amorphous As54Sb23Se23 | ML-r2SCAN+rVV10 (remark: a learned potential made the glass) | density 5.16 g cm⁻³
a-Te-Se-Si (38 at.% Se and 19 at.% Si, balance Te) | ML-r2SCAN+rVV10 (remark: a learned potential made the glass) | density 4.40 g cm⁻³
amorphous Al71B19Pb10 oxynitride with 38% N | ML-r2SCAN+rVV10 (remark: a learned potential made the glass) | density 3.69 g cm⁻³
amorphous Lu83Hf9Nb8 oxide | ML-r2SCAN+rVV10 (remark: a learned potential made the glass) | density 8.98 g cm⁻³
amorphous As70Zr15Al15 oxide | ML-r2SCAN+rVV10 (remark: a learned potential made the glass) | density 4.03 g cm⁻³
a-Zr-Mo-N-B (12 at.% Mo, 7 at.% N and 4 at.% B, balance Zr) | ML-r²SCAN (remark: a learned potential made the glass) | density 6.77 g cm⁻³
a-Hf19.2Si17.8O40.9N22 | ML-r2SCAN+rVV10 (remark: a learned potential made the glass) | density 6.56 g cm⁻³
amorphous Al56Hf27Zr11Si6 oxide | ML-r2SCAN+rVV10 (remark: a learned potential made the glass) | density 5.44 g cm⁻³
amorphous Ca54Ga37Ge9 oxide | ML-r2SCAN+rVV10 (remark: a learned potential made the glass) | density 3.92 g cm⁻³
a-Sb-S-Sc (28 at.% S and 15 at.% Sc, balance Sb) | ML-r2SCAN+rVV10 (remark: a learned potential made the glass) | density 5.03 g cm⁻³
a-As-Ge-Te (23 at.% Ge and 17 at.% Te, balance As) | ML-r2SCAN+rVV10 (remark: a learned potential made the glass) | density 5.08 g cm⁻³
amorphous In36Ge32As32 | ML-r2SCAN+rVV10 (remark: a learned potential made the glass) | density 6.03 g cm⁻³